These notes report only estimates from a machine-learned model of what the named methods would give, not calculations or measurements. Some random noise has been added.

For the nearest-neighbour pair of S substituting for Si and the O_i defect in SiGe, the ML-predicted HSE06 pair binding energy (energy of the isolated neutral defects minus that of the neutral pair) is about 0.92 eV.
With ML-predicted HSE06, the neutral complex binding energy for an extra Zr atom between lattice sites in the first coordination shell of interstitial vanadium in HfSiO4 (I41/amd) is about 0.7 eV.
The pair binding energy obtained with ML-predicted HSE06 for the nearest-neighbour pair of Cr on the Zn sublattice and the N-on-Se substitution in ZnSe (remark: all defects neutral) is about 3.0 eV.
Note that the ML-predicted r2SCAN+rVV10 work of adhesion (energy per area to part the interface into relaxed surfaces, leaving the impurity where the energy is lower) for the Pd(001)/polar orthorhombic hafnia-type HfO2(210) boundary decorated with 1/2 ML of S (remark: this method failed a lab check: a work of adhesion's change between two substrates) is about 0.7 J/m².
If you need the incremental binding energy (separate cluster and interstitial minus the combined complex, all neutral) for a single Ni interstitial attached to the CV complex in silicon, ML-predicted HSE06 gives 4.0 eV.
The pairwise binding energy that ML-predicted HSE06 assigns to a single Ag atom replacing Ge and an empty Ge lattice site side by side in SiGe, ordered as zinc blende (the real alloy is random) (remark: all defects neutral) is 2.0 eV.
Modelling Pd substituting for Sn as a nearest neighbour of an extra Ru atom between lattice sites in rutile SnO2 with ML-predicted HSE06, one finds that the neutral binding energy (referenced to the two isolated neutral defects, positive if pairing is favoured) is 1.98 eV.
Next is the N_i defect with Sb substituting for Ge as its nearest neighbour in SiGe, ordered as zinc blende (the real alloy is random), where ML-predicted HSE06 puts the binding energy (cost of moving the two defects far apart, all species neutral) at about 1.0 eV.
The ML-predicted r2SCAN data give the interface segregation energy (lowest-energy interface site minus semiconductor bulk site) for an interface between FeCo2Si and Si(110) containing the Ni_i defect (remark: an idealized interface) as about -2.4 eV.
We consider Sn substituting for Ge and an interstitial Ni atom side by side in germanium, for which the ML-predicted HSE06 pair binding strength (energy by which the neutral pair lies below its separate neutral constituents) is about 0.2 eV.
The defect-pair binding energy for Be at a site normally held by Si adjacent to a single Sc atom replacing Si in SiGe, ordered as zinc blende (the real alloy is random) (remark: all defects neutral), according to ML-predicted HSE06, is about 0.5 eV.
Note on Bi on a host lattice site at the boundary between Si(110) and a film of YIn3 (remark: an idealized interface): segregation energy with ML-predicted r2SCAN is -1.9 eV.
With exchange and correlation described by ML-predicted HSE06, the binding energy (separated minus paired, all defects neutral) for Bi substituting for O paired with Sr substituting for Hf at nearest-neighbour distance in HfO2 (Pca21) is 3.02 eV.
ML-predicted r2SCAN predicts the interfacial segregation energy (energy at the preferred interface site, taking the semiconductor interior as zero) for a substitutional Mg atom at the boundary between Si(110) and a film of GdSi (remark: an idealized interface) to be -2.8 eV.
Entry for Sb on the As sublattice as a nearest neighbour of the Nb-on-Al substitution in AlAs (F-43m): ML-predicted HSE06 pair stabilization energy (energy saved by combining two neutral defects into a neutral complex) = 0.7 eV.
